Machine-learning estimates, not calculations

Formula & Symmetry & Case & Method & Result \\
\hline
CdTe (cadmium telluride) & #216 & diffusion of the $\mathrm{N_{Te}}$-$\mathrm{V_{Te}}$ complex, zinc-blende, q = +3 & ML-predicted HSE06 hybrid DFT & migration barrier 1.3 eV \\
monoclinic ZrO$_{2}$ & #14 & ($\mathrm{Ni_{i}}$ + $\mathrm{O_{i}}$) complex & estimated HSE06 hybrid DFT & binding energy of the complex for $\mathrm{Ni_{i}}^{+2}$ + $\mathrm{O_{i}}^{-2}$ → ($\mathrm{Ni_{i}}$-$\mathrm{O_{i}}$)$^{0}$ (energy released on pairing) 1.4 eV \\